Within ML-r²SCAN and PBEsol+U, rhombohedral RuAgCr₂Al₂S₈ in R3m, no. 160 is found to have a clamped-ion dielectric permittivity ε(∞) of 11.8.

Within an ML model of a dielectric-dependent hybrid+SOC, the β-In₀.₂₅Ga₁.₇₅O₃/β-Al₀.₂₅In₀.₅Ga₁.₂₅O₃ interface, coherently strained to (2̄01)-oriented β-Al₀.₅In₀.₂₅Ga₁.₂₅O₃ (remark: this method failed a lab check) is found to have a conduction band lineup (β-Al₀.₂₅In₀.₅Ga₁.₂₅O₃ measured from β-In₀.₂₅Ga₁.₇₅O₃) of 0.04 eV.

Within ML-r²SCAN+rVV10, amorphous Ge45Al6As49 (remark: a learned potential made the glass) is found to have a modulus of elasticity of 57 GPa.

Within ML-r²SCAN+rVV10 with HSE06 band edges, a vacant Ca site in cubic HfCa₆S₈ in Fm3̄m, no. 225 (remark: further charges may be stable) is found to have a trap level E_t − E_v (+/0) of 0.51 eV.

Within ML-r2SCAN meta-GGA, orthorhombic TaGdON₂ in Pna2₁, no. 33 is found to have a total (electronic + ionic) dielectric constant of 63.0.

Within ML-r2SCAN meta-GGA, tetragonal PbTa₃Hf₂CsC₂S₆ in P4/nmm, no. 129 is found to have a rigidity modulus of 30.0 GPa.

melt-quenched amorphous Y₂₅.₁Zr₁₂.₄O₆₂.₅ was studied in ML-r²SCAN+rVV10 (remark: a learned potential made the glass), where its ρ equals 5.25 g/cm3.

Within ML-r2SCAN meta-GGA, the H-terminated diamond(001)–Ti₃Rh₅ interface is found to have a specific interface energy γ_i of 2.40 J m⁻².

The (211) facet of cubic BaMg₁₅SiIr₈ in Fm3̄m, no. 225 was studied in ML-r2SCAN meta-GGA, where its workfunction equals 3.42 eV.

CoAl(110) on CaWO4(001) (scheelite structure) was studied in ML-r²SCAN+rVV10 (remark: this method failed a lab check), where its interface separation energy equals 0.69 J m⁻².

Within ML-HSE06 hybrid DFT, trigonal K₃YAs₂O₈ in P3̄m1, no. 164 is found to have a predicted electronic band gap of 5.93 eV.

Within ML-r²SCAN+U, orthorhombic CoTmO₃ (remark: without LO-TO splitting) is found to have a highest optical phonon frequency at Γ of 682 cm^-1.

Within ML-r²SCAN+rVV10, orthorhombic LiC(101)/cubic InP(110) (remark: this method failed a lab check) is found to have a work of separation per unit area of 0.55 J m⁻².

Within an ML model of a dielectric-dependent hybrid+SOC, the KTa₀.₅Sb₀.₅O₃/SrSnO₃ interface, coherently strained to (001)-oriented BaSnO₃ (remark: this method failed a lab check) is found to have a conduction band lineup (SrSnO₃ measured from KTa₀.₅Sb₀.₅O₃) of -0.63 eV.

Within ML-r2SCAN meta-GGA, the Ca_Hg + Hg_Ca antisite pair in triclinic Hg₂Ca₃Sr₃Te₄S₄ in P1̄, no. 2 (charge: 0) is found to have a formation energy of a close antisite pair of 1.26 eV.

Within ML-r²SCAN+rVV10 with HSE06 band edges, a hexagonal Al₅C₃N(0001)/tetragonal SnO(001) heterostructure is found to have a valence band lineup (Al₅C₃N measured from SnO) of -0.46 eV.